Estimates, from a fitted model

# ML-estimated volume per atom V₀ [Å³]; ML-estimated formation enthalpy [eV/atom]
UAs0.8Sb0.2, 25.5 -1.02
CsUCrH3S8, 22.4 -0.83
ScHf0.98U0.02N2, 11.45 -2.10
Au3B2Th, 16.00 -0.35
Na3NpO2F5, 13.79 -3.07
UBa3O6, 18.19 -3.34
SbUSe2F6, 19.80 -2.42
UCrAs, 18.35 -0.66
ThLi6NO2F5, 10.34 -2.89
CeMgPo (No. 189), 30.8 -0.97
PrUHO5, 13.87 -3.06
NdTh6Mn2Si6, 22.9 -0.71